BaYAgZn (space group P4mm, no. 99) | ML-r2SCAN | bulk modulus 39.5 GPa
Mg0.5Zn0.5SiO3 orthopyroxene | ML-r2SCAN | mean electron effective mass 0.44 electron masses
Ga2GeI8 (space group C2/m, no. 12) | ML-HSE06 | estimated band gap 2.68 eV
BaMn4AlGe4 (space group R-3c, no. 167) | ML-r2SCAN | bulk modulus 60 GPa